ML estimates for known or invented materials (not simulated directly)

compound & symmetry & system & method & remark & result \\
\hline
Li(110) on VSi-ended V3Si(001) (A15 structure) & - & - & ML-r2SCAN+rVV10 & this method failed a lab check & separation work 2.10 J m-2 \\
La3Ni3BiSb3Pt9Se9 & Cmcm & - & ML-r2SCAN+rVV10 & - & compression modulus 116 GPa \\
orthorhombic scandium(III) molybdate & - & hydrogen at an interstitial site & ML-HSE06 & further charges may be stable & donor level (+/0) above Ev 4.10 eV \\
Pm-3m BaZrO3(110) on Pbcm TlF(100) & - & - & ML-r2SCAN+rVV10 with HSE06 band edges & - & valence-band offset (BaZrO3 minus TlF) -0.63 eV \\
YScH2O2 & I-42d, tetragonal & - & ML-r2SCAN & - & ΔHf -2.43 eV per atom \\
K2USb2S6 & C2/m, monoclinic & - & ML-r2SCAN+rVV10 & - & effective mass of electrons 18.7 m_0 \\
Rb6Au2Se & Immm, orthorhombic & - & ML-r2SCAN+rVV10 & - & estimated Eg 0.00 eV \\
MgBaZn2O4 & Pmn21, orthorhombic & (110) surface plane & ML-r2SCAN & - & IP 4.39 eV \\
Ti2AlC contact on α-Ga2O3(0001) & - & - & ML-r2SCAN with HSE06 band edges & this method failed a lab check & φBn -0.22 eV \\
ZrS3 monolayer supported on Pt(110) & - & - & ML-r2SCAN+rVV10 & - & rigid work of separation 2.29 J m-2 \\
amorphous Lu64Ga36 oxide & - & - & ML-r2SCAN & a learned potential made the glass & low-frequency dielectric constant 14.1 \\
Zr4GaGe7 & Pmm2, orthorhombic & - & ML-r2SCAN & - & estimated Eg 0.00 eV \\